Predictions of a model fitted to DFT for real and hypothetical materials.

| compound | theory | remark | conduction band offset of the second layer with respect to the first layer [eV] |
|---|---|---|---|
| InP/MgSeTe (25% Te) heterostructure grown on ZnTe(001) | ML-HSE06 with spin–orbit coupling | this method failed a lab check | 0.96 |
| CdSe/InAlSb (50% In) heterostructure grown on CdTe(110) | ML-HSE06 with spin–orbit coupling | this method failed a lab check | 0.90 |
| HgCdS (12.5% Hg)/InP heterostructure grown on InP(001) | ML-HSE06 with spin–orbit coupling | this method failed a lab check | 0.32 |
| InAsP (93.75% P)/InAsP (12.5% P) heterostructure grown on ZnTe(110) | ML-HSE06 with spin–orbit coupling | this method failed a lab check | -0.22 |
| Zn0.375Cd0.625Se/GaAs on In0.5625Al0.4375P(001) | ML-HSE06 with spin–orbit coupling | this method failed a lab check | 0.33 |
| In₀.₂₅Al₀.₆₈₇₅Ga₀.₀₆₂₅As/GaAsP (18.75% P) heterostructure grown on GaAs(001) | ML-HSE06 with spin–orbit coupling | this method failed a lab check | -0.10 |
| ZnCdSe (6.25% Zn)/In₀.₈₁₂₅Al₀.₁₈₇₅As₀.₈₁₂₅P₀.₁₈₇₅ heterostructure grown on Zn₀.₃₇₅Cd₀.₆₂₅Se(001) | ML-HSE06 with spin–orbit coupling | this method failed a lab check | 0.18 |
| CdSe0.0625Te0.9375/Zn0.1875Cd0.5Mg0.3125Te on MgTe(001) | ML-HSE06 with spin–orbit coupling | this method failed a lab check | 0.43 |
| Ge/In₀.₃₇₅Al₀.₄₃₇₅Ga₀.₁₈₇₅P heterostructure grown on GaP₀.₉₃₇₅Sb₀.₀₆₂₅(001) | ML-HSE06 with spin–orbit coupling | this method failed a lab check | -0.07 |
| GaAsSb (6.25% Sb)/GaAs heterostructure grown on Ge(110) | ML-HSE06 with spin–orbit coupling | this method failed a lab check | 0.03 |
| Al₀.₅Ga₀.₅As₀.₈₁₂₅P₀.₁₈₇₅/Zn₀.₈₇₅Mg₀.₁₂₅S₀.₆₈₇₅Te₀.₃₁₂₅ heterostructure grown on GaAs(001) | ML-HSE06 with spin–orbit coupling | this method failed a lab check | -0.17 |
| Ge/In₀.₁₈₇₅Al₀.₃₁₂₅Ga₀.₅As heterostructure grown on Ge(110) | ML-HSE06 with spin–orbit coupling | this method failed a lab check | 0.15 |